Surrogate-model predictions

- tantalum monoboride (111) (Cmcm) on a beryllium silicon nitride (100) (Pna21) substrate: ML-r2SCAN+rVV10 (remark: this method failed a lab check: work of separation) work of separation 2.63 J m⁻²